Neither calculated nor measured, every value below is a machine-learned model's estimate of what the named method would find. Some random noise has been added.

Result for a single F atom replacing Ge and the Zr_i defect on neighbouring sites in SiGe, estimated HSE06 level, binding energy (cost of moving the two defects far apart, all species neutral): about 2.83 eV.
For the Ge vacancy in SiGe (F-43m) after capturing Fe at an interstitial site, the neutral binding energy (referenced to the two isolated neutral defects, positive if pairing is favoured) expected from estimated HSE06 is 3.45 eV.
With exchange and correlation described by estimated HSE06, the defect-pair binding energy for substitutional Re and substitutional Re on the Si site side by side in silicon (remark: all defects neutral) is 1.2 eV.
In estimated HSE06, the interstitial trapping energy associated with the F interstitial bound to a vacancy whose nearest neighbours include one Sn in germanium (remark: all defects neutral) is 1.6 eV.
Estimated HSE06 predicts the defect-pair binding energy (all species neutral, positive for attraction) for the Fe_Si substitutional defect in the first coordination shell of one Pt atom in place of a host Ge atom in SiGe to be 0.6 eV.
We consider the vacancy-centred Se2V cluster in Ge with one B atom in an interstitial position attached (remark: all defects neutral), for which the estimated HSE06 incremental interstitial binding energy is 4.1 eV.
The estimated HSE06 functional places the complex binding energy (sum of the two neutral formation energies minus that of the neutral pair) for the Mg_Si substitutional defect with the S-on-Ge substitution as its nearest neighbour in SiGe, ordered as zinc blende (the real alloy is random) at about 3.1 eV.
Within estimated HSE06, the pair binding energy (energy of the isolated neutral defects minus that of the neutral pair) for the Mn_i defect and Pt substituting for Ge side by side in SiGe comes to 1.6 eV.
If estimated HSE06 is used for the defect in Ge made by adding the Ti_i defect to a cluster of two Bi substituted next to a vacancy, the resulting sequential binding energy (energy with which the preformed neutral cluster holds one further neutral interstitial) is 1.8 eV.
For the As2BiV cluster in Ge, the total binding energy (fully separated minus clustered, neutral charge states throughout) expected from estimated HSE06 is 4.9 eV.
The estimated HSE06 prediction for the pair binding energy of Mn at a site normally held by Si immediately neighbouring Co at an interstitial site in SiGe (remark: all defects neutral) is 2.3 eV.
According to estimated HSE06, the interstitial detachment energy (cost of moving the added interstitial far from the cluster, all species neutral) for Si containing a single Ni interstitial attached to the dopant-decorated vacancy Ga2V equals 2.45 eV.
Note that the estimated HSE06 pair binding energy for SiGe, ordered as zinc blende (the real alloy is random) containing the C_Si substitutional defect and the B interstitial as nearest neighbours (remark: all defects neutral) is 2.20 eV.
